Predictions of a model fitted to DFT for possibly hypothetical materials

With ML-r2SCAN, we obtain for Sc27CN27 in #107 a ρ(300 K) of 37.6 μΩ-cm.

With ML-r2SCAN, we obtain for Bi6GeSe5 in #12 a ρ(300 K) of 83 μΩ-cm.

Calculations on Y2ScTe9 in P21/m with ML-r2SCAN+U+rVV10 yield a K0 of 34.6 GPa.

Calculations on a neutral N vacancy in Hf2TiNbN4 in R-3m (N-rich) with ML-r2SCAN yield an E_form of 2.57 eV.

With ML-r2SCAN, we obtain for Ni2GeTe3 in #194 a G of 25.4 GPa.

Calculations on the Sc2YSi2 (102) surface in #139 with ML-r2SCAN yield an E_vac − EF of 3.39 eV.

Calculations on amorphous Ge23Se53Te24 with ML-r2SCAN with HSE06's shift (remark: a learned potential made the glass; this method failed a lab check) yield a predicted Tauc band gap of 1.24 eV.

With ML-r2SCAN, we obtain for Zn6Mn2Ge in #12 a G of 39.1 GPa.

Calculations on Pr2AlGe2 in P4/mbm with ML-r2SCAN yield a ρ(300 K) of 51 μΩ-cm.

Calculations on Cu2Cr10Y2Sr11O38 in #2 with ML-r2SCAN yield an electron band mass of 4.1 mₑ.

With ML-r2SCAN, we obtain for SrGe3 in #139 a ρ(300 K) of 54 μΩ-cm.

Calculations on a MgB2/SiGe (100) stack with ML-r2SCAN with HSE06 band edges (remark: this method failed a lab check) yield an Ec − EF at the interface of 0.56 eV.

With ML-r2SCAN+rVV10, we obtain for CsNaZrBr2Cl4 in Pnma a hole effective mass of 4.6 mₑ.

Calculations on the junction between β-Ga1.75In0.25O3 and β-In0.5Al0.5GaO3, (001) orientation, at the in-plane lattice constant of β-Al0.75Ga1.25O3 with an ML model of a dielectric-dependent hybrid + spin-orbit coupling (remark: this method failed a lab check) yield a conduction band discontinuity ΔEc (positive if higher in β-Al0.5In0.5GaO3) of 0.10 eV.

With ML-r2SCAN, we obtain for Y3Mg3Fe2Ga in P-62m a free-carrier plasma frequency of 2.30 eV.

Calculations on the CdIr2MnSb2 (111) surface in #122 with ML-r2SCAN yield a surface formation energy of 1.14 J/m2.

With ML-r2SCAN+rVV10, we obtain for Cu2Pd in #164 a K0 of 181 GPa.

Calculations on P63/mmc CuScO2(10-10) on F-43m GaSb(110) with ML-r2SCAN+rVV10 with HSE06 band edges yield a valence band discontinuity ΔEv (positive if higher in CuScO2) of -1.75 eV.

Calculations on CdHo2S4 spinel with ML-r2SCAN+rVV10 yield a G of 24.4 GPa.

With ML-r2SCAN+rVV10 with HSE06 band edges, we obtain for the PbS (100)/Rb2PtS2 (011) heterojunction a valence band discontinuity ΔEv (positive if higher in PbS) of 0.26 eV.

With ML-HSE06, we obtain for the TiAl2Ga2O8 (11-2) surface in #12 (from the bulk band edges) an ionization potential (IP) of 8.54 eV.

With ML-HSE06 + spin-orbit coupling, we obtain for the junction between GaP0.875As0.125 and Ga0.6875In0.3125As, (001) orientation, at the in-plane lattice constant of GaAs (remark: this method failed a lab check) a valence band discontinuity ΔEv (positive if higher in GaAs0.125P0.875) of -0.37 eV.

Calculations on amorphous 29.5La2O3–56.1HfO2–10.8Lu2O3–3.6Sc2O3 (mol%) with ML-r2SCAN+rVV10 (remark: a learned potential made the glass) yield a modulus of elasticity of 106 GPa.

Calculations on the (10-1) surface of Co2CuSi2 in C2/m with ML-r2SCAN yield an E_vac − EF of 4.70 eV.

With ML-r2SCAN, we obtain for Zr4Ac5Li5C6O30 in #148 a static k value of 18.1.

With ML-r2SCAN, quasi-harmonic to first order, we obtain for NbNiRu in Pnma a mean linear thermal expansion coefficient at 300 K from r2SCAN of 8.0 ×10⁻⁶ K⁻¹.

Calculations on amorphous Hf0.9Sc0.1O1.95 on 4H-SiC with ML-r2SCAN with hybrid band edges (remark: a learned potential made the glass; this method failed a lab check) yield a conduction band offset (Hf0.9Sc0.1O1.95 relative to 4H-SiC) of 0.86 eV.

Calculations on ZnMg15S16 in #111 with ML-r2SCAN yield a static k value of 6.45.

Calculations on Zn vacancy in ZnAl2P2S in Pmn21 (in the growth that favours it most) with ML-r2SCAN with HSE06 band edges (remark: further charges may be stable) yield a formation energy ΔEf with the Fermi level at the center of the bandgap of 1.66 eV.

With ML-r2SCAN+rVV10, we obtain for the MgZnSi2N4 (010) surface in #7 an ionization potential (IP) of 5.23 eV.

With ML-r2SCAN, we obtain for MgHfAu6 in C2/m a predicted VBM–CBM gap of 0.00 eV.

With ML-PBEsol, we obtain for HfSc4As5 in R-3m a G of 64 GPa.